Approximate values from a learned model for known or invented materials (not calculations):

ML-HSE run on monoclinic CrWO4 [C2/m, No. 12], point defect N(O) (remark: further charges may be stable) finished: transition level above valence band (+1/0) = 0.49 eV
ML-r2SCAN+rVV10 with HSE06 band edges run on rhombohedral Mg3Ga2Se6 [R3, No. 146], point defect Br(Se) (remark: further charges may be stable) finished: transition level above valence band (+1/0) = 2.23 eV